Machine-learning estimates for possibly hypothetical materials

orthorhombic BaGaAlS$_4$ (space group #70) by ML-HSE06 => predicted bandgap energy 4.08 eV
monoclinic Co$_2$PdSe$_6$ (space group #12) by ML-HSE06 => predicted bandgap energy 0.00 eV
triclinic Cs$_8$Ag$_{16}$V$_7$WSe$_{32}$ (space group #1) by ML-HSE06 => predicted bandgap energy 0.67 eV
rhombohedral Zn$_2$ZrO$_4$ (space group #148) by ML-DD-r2SCANH => predicted bandgap energy 6.10 eV
rhombohedral LiGaGeAs$_2$ (space group #160) by ML-HSE06 => predicted bandgap energy 0.58 eV
triclinic N$_{20}$H$_8$NiO$_{12}$ (space group #2) by ML-HSE06 => predicted bandgap energy 3.74 eV
trigonal CdCl$_2$ (space group #164) by ML-HSE06+D3 => predicted bandgap energy 4.99 eV
tetragonal Li$_2$Zn$_2$S$_3$ (space group #137) by ML-G0W0 with spin-orbit coupling => predicted bandgap energy 4.23 eV
UVSiSe2S (space group I4/mmm) by ML-HSE06 => predicted bandgap energy 0.00 eV
monoclinic CsSbSe$_3$ (space group #4) by ML-HSE06 => predicted bandgap energy 1.90 eV
KAmH2Cl8 (space group P-1) by ML-HSE06 => predicted bandgap energy 2.01 eV
12R-Ba$_4$ZrRu$_3$O$_{12}$ by ML-HSE06 => predicted bandgap energy 1.37 eV